Q: What does ML-DFT-r2SCAN give for Ca7 Cd1 O16 Zn8 (Cm, #8)?
A: The largest phonon band gap is 5 1/cm.

Task: estimate the ML-DFT-r2SCAN result for Rb2Sr3S4 (Fmmm).
Answer: largest phonon band gap 11 1/cm

Task: estimate the ML-DFT-r2SCAN result for Cs2 F12 Ge1 O2 Tl2 (R3m, #160).
Answer: largest phonon band gap 525 1/cm

Q: What does ML-DFT-r2SCAN give for Y2Sn3Pd2Pt3O17 (P-1)?
A: The largest phonon band gap is 14 1/cm.